Approximate values from a learned model for materials that may not exist.

1. AlNbO6Sr2 [P-1]: ML-r²SCAN predicted energy gap 3.54 eV